compound; symmetry; case; functional; lattice thermal conductivity (c) [W/(m K)]
GeOCl; Pmmn; 300 K; ML-r2SCAN+U+rVV10; 0.7